Estimates, from a fitted model

ML-estimated atomic volume [Å³]:
NpSi<sub>3</sub>, 16.69
BaNa4U2Mn2O11, 13.86
YPa4Ni, 24.3
Th6Cu6S5H15N, 13.08
Hf<sub>3</sub>Th, 24.7
Pu<sub>0.4</sub>V<sub>0.6</sub>Ni<sub>3</sub> (R-3m, #166), 12.52
ThBN (Cmcm, #63), 13.81
CsPa<sub>2</sub>NbO<sub>8</sub>, 15.93
Pu<sub>15</sub>As<sub>26</sub>, 21.9
NpPd<sub>2.2</sub>Pt<sub>0.8</sub> (Pm-3m, #221), 17.28
NpHCrO<sub>5</sub>, 11.77
AmIn<sub>3</sub>H<sub>3</sub>I<sub>2</sub>Cl<sub>3</sub>, 25.0
USiP, 19.16
K<sub>4</sub>ThTl<sub>3</sub>Cl<sub>6</sub>, 32.5
Pu<sub>2</sub>BrO<sub>10</sub>, 17.65
UGeRu<sub>2</sub>O<sub>5</sub>, 12.28